Properties predicted by machine learning for possibly hypothetical materials (not simulated directly):

We ran ML-HSE06 hybrid DFT on ZrS2F2 [C2/m] and found that its estimated bandgap is 2.3 eV. We ran ML-r²SCAN+rVV10 with HSE06 band edges on Ir(001)/YF3(001) and found that its electron barrier height is 5.0 eV.